crystal & functional & remark & separation work [J m-2] \\
\hline
ZrB$_{2}$ (0001) (P6/mmm)/Rh (100) (Fm$\bar{3}$m) interface, fit 2 & ML-r²SCAN+rVV10 & this method failed a lab check & 6.3 \\
I-4 Ni3P(101) on Pnnm RuAs2(010) & ML-r²SCAN+rVV10 & this method failed a lab check & 2.3 \\